# Estimates from a network trained on simulations for known or invented materials (not first-principles results)

Calculations on the (110) surface of Al₂MnO₆Te in C2/c, no. 15 (from the bulk band edges) with ML-r²SCAN yield an ionization potential of 5.78 eV. Calculations on the (111) surface of Ag3VSe2Te2 in Cmm2 (from the bulk band edges) with ML-r2SCAN+rVV10 yield an ionization potential of 5.06 eV. Calculations on the (110) surface of HoPS4 in I41/acd (from the bulk band edges) with ML-r2SCAN+rVV10 (remark: 4f levels left out) yield an ionization potential of 6.67 eV. With ML-r²SCAN, we obtain for the (100) surface of Gd2Ti2O7 in Cmc21 (from the bulk band edges) an ionization potential of 5.70 eV.